Estimated by a model fitted to DFT

crystal, space group, system, functional, result
ZnS, -, "Ba on the Zn site paired with a Zn vacancy in the -2 charge state, zinc-blende", surrogate r2SCAN, activation energy for migration 1.8 eV
"SiGe, ordered as zinc blende (the real alloy is random)", -, Fe_i^+2, estimated r2SCAN, activation energy for migration 0.66 eV
monoclinic HfO2, -, "interstitially diffusing Fe, q = +3", ML-predicted r2SCAN, activation energy for migration 3.34 eV
LaAlO3, -, "mobile interstitial As [+1], rhombohedral", estimated r2SCAN, kinetic barrier to long-range diffusion 1.37 eV
GaP, -, "Te_P bound to a nearest-neighbour P vacancy in charge state 0, zinc-blende", ML-predicted r2SCAN, rate-limiting migration barrier 3.15 eV
α-Al2O3, -, -2 state of vacancy-assisted W on Al sites (with V_Al), ML-predicted HSE06, migration enthalpy 2.82 eV
Mo, Im-3m, "As on the Mo site paired with a Mo vacancy, bcc", estimated r2SCAN, migration barrier 1.54 eV
YF3, -, "Co interstitial in the +1 charge state, orthorhombic", ML-estimated r2SCAN, activation energy for migration 1.27 eV
HfZrO4, Pc, "Cr migration by the interstitial mechanism, ordered ferroelectric, charge +2", ML-r2SCAN, kinetic barrier to long-range diffusion 2.38 eV
MgO, Fm-3m, "Ba_Mg–V_Mg complex [-2], rock-salt", ML-predicted HSE06, activation energy for migration 2.77 eV
SiC, F-43m, "Hf migration by the vacancy mechanism, 3C, on Si's site, paired with a vacancy of Si, charge +4", surrogate r2SCAN, activation energy for migration 5.06 eV
Y2O3, -, "As substituting O and migrating via a O vacancy in charge state -1, bixbyite", ML-predicted r2SCAN, diffusion barrier 2.59 eV
NiSi, Pnma, "vacancy-mediated silver diffusion, orthorhombic, on Ni's site, paired with a vacancy of Ni", ML-predicted r2SCAN, migration barrier 2.45 eV
YOF, -, "Hf_Y with a neighbouring V_Y carrying total charge -2, rhombohedral", ML-r2SCAN, energy barrier for diffusion (excluding formation) 3.28 eV
β-Ga2O3, -, "Zn_Ga + V_Ga complex, q = -3", ML-predicted r2SCAN, kinetic barrier to long-range diffusion 2.2 eV
Si, Fd-3m, "substitutional Sn on the Si sublattice diffusing with a Si vacancy carrying total charge +2, diamond-cubic", surrogate HSE06, migration energy 1.97 eV
Si3N4, P63/m, "C(i) in charge state -2, β-phase", surrogate HSE06, migration barrier 1.03 eV
SiO2, P3221, "Cu migration by the interstitial mechanism, α-quartz, charge -1", ML-estimated HSE06, energy barrier for diffusion (excluding formation) 0.19 eV
In2O3, Ia-3, "Ru interstitial in the 0 charge state, bixbyite", ML-r2SCAN, rate-limiting migration barrier 1.63 eV
rutile GeO2, -, S on the O site paired with a O vacancy in charge state +2, ML-HSE06, activation energy for migration 2.62 eV
ZnSe, -, "+1 state of Ga interstitial, zinc-blende", ML-HSE06, migration barrier 0.89 eV
Si2N2O, Cmc21, "interstitial Zn with charge +1, orthorhombic", estimated r2SCAN, migration energy 0.51 eV
BAs, -, "Ta(B) diffusing via V(B) in the -2 charge state, zinc-blende", surrogate r2SCAN, rate-limiting migration barrier 3.54 eV
Cu2O, Pn-3m, "interstitial Pd atoms with charge +1, cuprite", ML-predicted HSE06, migration barrier 0.53 eV